Machine-learning estimates, not calculations

[estimated r2SCAN+rVV10] orthorhombic In4Te3 (010) with a face-centered cubic Pd (100) overlayer (remark: this method failed a lab check: work of separation): ideal work of separation (W_sep) = 1.84 J/m2
[estimated r2SCAN+rVV10] hexagonal Ti2GaC (0001) with a cubic ScPd3 (110) overlayer: ideal work of separation (W_sep) = 4.41 J/m2
[estimated r2SCAN+rVV10] rhombohedral Ti5Al2C3 (0001) with a tetragonal WSi2 (110) overlayer: ideal work of separation (W_sep) = 4.77 J/m2
[estimated r2SCAN+rVV10] L12 TmIn3 (100) with a cubic Laves phase HfMo2 (100) overlayer: ideal work of separation (W_sep) = 3.24 J/m2
[estimated r2SCAN+rVV10] Pnma TiSi(210) on Fm-3m GdSb(100): ideal work of separation (W_sep) = 1.63 J/m2
[estimated r2SCAN+rVV10] cubic Ba3SnO (110) with a hexagonal Zr5Ge3 (10-10) overlayer: ideal work of separation (W_sep) = 1.44 J/m2
[estimated r2SCAN+rVV10] hexagonal Zr (10-10) with a cubic LiZn (110) overlayer: ideal work of separation (W_sep) = 2.35 J/m2
[estimated r2SCAN+rVV10] orthorhombic Ru4Si3 (010) with a CsCl-type YAg (111) overlayer: ideal work of separation (W_sep) = 2.79 J/m2
[estimated r2SCAN+rVV10] orthorhombic PbBr2 (001) with a hexagonal MoP (10-10) overlayer (remark: this method failed a lab check: work of separation): ideal work of separation (W_sep) = 0.45 J/m2
[estimated r2SCAN+rVV10] face-centered cubic Pb (111) with a tetragonal CrO2 (100) overlayer: ideal work of separation (W_sep) = 1.06 J/m2
[estimated r2SCAN+rVV10] monoclinic MgGeO3 (11-1) with a cubic CdF2 (111) overlayer: ideal work of separation (W_sep) = 1.16 J/m2
[estimated r2SCAN+rVV10] face-centered cubic Au (100) with a hexagonal NiAs (10-11) overlayer: ideal work of separation (W_sep) = 2.22 J/m2
[estimated r2SCAN+rVV10] ε-GaSe (0001) with a delafossite PtCoO2 (0001) overlayer (remark: this method failed a lab check: work of separation): ideal work of separation (W_sep) = 2.08 J/m2
[estimated r2SCAN+rVV10] film of Al (001) on ZrSiO4 (100) (zircon structure) (remark: this method failed a lab check: a work of adhesion's change between two substrates): separation work = 1.02 J/m2
[estimated r2SCAN+rVV10] Cmce CoGe2(110) on P63mc AlN(11-20) (remark: this method failed a lab check: work of separation): ideal work of separation (W_sep) = 1.69 J/m2
[estimated r2SCAN+rVV10] NaCl-type NaH (100) with an α-W (110) overlayer (remark: this method failed a lab check: work of separation): ideal work of separation (W_sep) = 0.87 J/m2
[estimated r2SCAN+rVV10] tetragonal InGaSb2 (001) [zincblende (100)] with a cubic SrTiO3 (100) overlayer: ideal work of separation (W_sep) = 0.82 J/m2
[estimated r2SCAN+rVV10] cubic TiRu (110) with a tetragonal WSi2 (110) overlayer: ideal work of separation (W_sep) = 4.73 J/m2
[estimated r2SCAN+rVV10] cubic La (111) with a cubic LuPd (110) overlayer: ideal work of separation (W_sep) = 2 J/m2
[estimated r2SCAN+rVV10] face-centered cubic Ag (100) with a cubic Laves phase YRh2 (100) overlayer: ideal work of separation (W_sep) = 2.33 J/m2
[estimated r2SCAN+rVV10] cubic TiIr3 (100) with a H-phase Ti2AlN (0001) overlayer: ideal work of separation (W_sep) = 6.34 J/m2
[estimated r2SCAN+rVV10] orthorhombic Ni3B (001) with an orthorhombic NiSi (011) overlayer: ideal work of separation (W_sep) = 4.93 J/m2
[estimated r2SCAN+rVV10] orthorhombic Cu2SnTe3 (010) with a hexagonal TaB2 (10-11) overlayer: ideal work of separation (W_sep) = 1.3 J/m2
[estimated r2SCAN+rVV10] cubic TiC (100) with a NaCl-type NdS (100) overlayer: ideal work of separation (W_sep) = 1.26 J/m2
[estimated r2SCAN+rVV10] cubic Si (100) with a tetragonal TaO2 (110) overlayer (remark: this method failed a lab check: work of separation): ideal work of separation (W_sep) = 1.88 J/m2
[estimated r2SCAN+rVV10] cementite-type Cr3C (010) with an α-W (100) overlayer: ideal work of separation (W_sep) = 6.52 J/m2
[estimated r2SCAN+rVV10] orthorhombic Ta3I7 (001) with a cubic HfC (100) overlayer (remark: this method failed a lab check: work of separation): ideal work of separation (W_sep) = 0.4 J/m2
[estimated r2SCAN+rVV10] film of Ce (001) on TaN (110) (rock salt structure) (remark: this method has passed no lab check, and failed one on pairs that react): separation work = 3.75 J/m2
[estimated r2SCAN+rVV10] body-centered cubic Li (111) with a TiSi2 (010) (Cmcm) overlayer: ideal work of separation (W_sep) = 2.29 J/m2
[estimated r2SCAN+rVV10] orthorhombic MoO3 (100) with a cubic Fe (110) overlayer (remark: this method failed a lab check: work of separation): ideal work of separation (W_sep) = 1.96 J/m2
[estimated r2SCAN+rVV10] Fd-3m LiGa(110) on I4/m Ti5Se4(100): ideal work of separation (W_sep) = 0.9 J/m2
[estimated r2SCAN+rVV10] cubic TiRu (111) with a cubic LuMg (100) overlayer: ideal work of separation (W_sep) = 4.44 J/m2